Values estimated by a neural network for materials that may not exist (not calculations)

| crystal | symmetry | case | theory | remark | result |
|---|---|---|---|---|---|
| Nb₂Mg₄O₉ | P3̄c1 | Mn_{Nb} center, in the growth that favours it most | ML-r2SCAN with HSE06 band edges | further charges may be stable | E_f(q = +1, EF = E_VBM) -0.33 eV |
| MnScO₅P | P2₁/c | at 300 K | ML-r2SCAN+U | - | c-axis phonon thermal conductivity kph 3.6 W/m·K |